According to ML-HSE06 hybrid DFT, NaMgAs(110) (F-43m) (from the bulk band edges) has an ionization energy of 4.46 eV.
According to ML-r2SCAN meta-GGA, the (001) surface of Ba2MgF6 (Immm) (from the bulk band edges) has an ionization energy of 7.36 eV.
According to ML-HSE06 hybrid DFT, Ca4GeSiO8(101) (P2_1/m) (from the bulk band edges) has an ionization energy of 6.33 eV.
At the ML-HSE06 hybrid DFT level, CsLaC3BrF9(100) (P2_13) (from the bulk band edges) shows an ionization energy of 8.15 eV.
At the ML-r2SCAN meta-GGA level, ZnYAsS(11-20) (R3m) (from the bulk band edges) shows an ionization energy of 4.32 eV.
According to ML-HSE06 hybrid DFT, La6Mn4Fe3Sn3O23(10-14) (R-3) (from the bulk band edges) has an ionization energy of 4.83 eV.
According to ML-r2SCAN meta-GGA, Ca5Ge2N6(11-1) (C2/m) (from the bulk band edges) has an ionization energy of 3.24 eV.
According to ML-HSE06 hybrid DFT, a (010) slab of magnesium gallate (MgGa2O4) (P2_1/c) (from the bulk band edges) has an ionization energy of 8.67 eV.
According to ML-r2SCAN meta-GGA, the (211) surface of LiSr2BrO6 (Fm-3m) (from the bulk band edges) has an ionization energy of 6.06 eV.
At the ML-HSE06 hybrid DFT level, the (01-12) surface of LiInO2 (R-3m) (from the bulk band edges) shows an ionization energy of 7.30 eV.
At the ML-HSE06 hybrid DFT level, the (001) surface of MgZnCd2Se4 (I-42m) (from the bulk band edges) shows an ionization energy of 6.11 eV.
At the ML-r2SCAN+rVV10 level, Ho3Cu3Sb4(110) (I-43d) (from the bulk band edges) (remark: 4f levels left out) shows an ionization energy of 4.68 eV.
According to ML-r2SCAN+rVV10, the (001) surface of GeN2 (Pnma) (from the bulk band edges) has an ionization energy of 6.16 eV.
According to ML-HSE06 hybrid DFT, the (1-10) surface of Sc2SnTe4 (P-1) (from the bulk band edges) has an ionization energy of 4.81 eV.
According to ML-r2SCAN meta-GGA, the (010) surface of Sr2YNpO6 (P21/c) (from the bulk band edges) has an ionization energy of 4.72 eV.
According to ML-r2SCAN+rVV10, the (100) surface of Sr(H2VO2)2 (C2/c) (from the bulk band edges) has an ionization energy of 4.07 eV.
According to ML-r2SCAN meta-GGA, a (001) slab of strontium selenate (SrSeO4) (Pnma) (from the bulk band edges) has an ionization energy of 8.17 eV.
According to ML-r2SCAN meta-GGA, CsK4Mg2Ga3O9(111) (Cm) (from the bulk band edges) has an ionization energy of 4.15 eV.
According to ML-r2SCAN meta-GGA, ordered Cd0.5Zn0.5O(210) (Pna2_1) (from the bulk band edges) has an ionization energy of 5.90 eV.
According to ML-HSE06 hybrid DFT, Ba2MnO4(110) (P1) (from the bulk band edges) has an ionization energy of 4.39 eV.
According to ML-r2SCAN meta-GGA, NaNbN2(10-17) (R-3m) (from the bulk band edges) has an ionization energy of 3.54 eV.
According to ML-r2SCAN+U, SbMo2O6(100) (P4_2nm) (from the bulk band edges) has an ionization energy of 6.11 eV.
At the ML-r2SCAN meta-GGA level, Zn2PrSbO6(010) (P2_1/c) (from the bulk band edges) (remark: 4f levels left out) shows an ionization energy of 6.74 eV.
At the ML-HSE06 hybrid DFT level, AgIn8GaAl6O24(11-20) (P-6m2) (from the bulk band edges) shows an ionization energy of 6.85 eV.
According to ML-r2SCAN meta-GGA, the (1-11) surface of MnInO(AsO4) (P1) (from the bulk band edges) has an ionization energy of 6.11 eV.
At the ML-r2SCAN+rVV10 level, the (10-11) surface of AuV13Mo14O77 (R3) (from the bulk band edges) shows an ionization energy of 8.51 eV.
At the ML-HSE06 hybrid DFT level, CoInO3(11-20) (R-3c) (from the bulk band edges) shows an ionization energy of 7.59 eV.
According to ML-HSE06 hybrid DFT, the (100) surface of Cd2Si2AsP3 (C2) (from the bulk band edges) has an ionization energy of 5.90 eV.
At the ML-r2SCAN+U+rVV10 level, SrMo2O2Cl7(001) (C2/c) (from the bulk band edges) shows an ionization energy of 7.34 eV.
At the ML-HSE06 hybrid DFT level, the (100) surface of Ag2SnSe2O (Cmc21) (from the bulk band edges) shows an ionization energy of 5.86 eV.
According to ML-HSE06 hybrid DFT, Ca2Sc2O5(010) (P-1) (from the bulk band edges) has an ionization energy of 5.68 eV.
At the ML-r2SCAN meta-GGA level, the (10-2) surface of Ga2Ti2Sn2O9 (P21) (from the bulk band edges) shows an ionization energy of 5.71 eV.